# Output of a DFT surrogate for real and hypothetical materials (not first-principles results)

ML-r2SCAN+rVV10 run on Ba2SrMgBe8N8 (#2), calculated at 300 K finished: κL = 7 W/(m K)
ML-DFT-r2SCAN run on SrMg2Ga2 (#150) finished: energy of cohesion = 2.5 eV/atom
ML-r2SCAN+rVV10 shifted to the HSE06 gap run on Li2TeO4 (#19) finished: νd = 38
ML-r2SCAN and HSE06 run on Y3NiInS7 (#173) finished: k²_max (thickness-shear mode) = 2 %
ML-r2SCAN+rVV10 run on FrRbNbIBr5 (#194) finished: me* in the ab plane = 4 m₀
ML-DFT-r2SCAN run on Y6Co2Pt (Immm) finished: position of the lowest plasmon resonance = 12 eV
ML-DFT-r2SCAN run on ScLaRh2As2 (#44) finished: reflectance at 633 nm = 46 %
ML-DFT-r2SCAN run on CaNi4Si12 (#204) finished: ρ0λ product = 18 ×10⁻¹⁶ Ω m²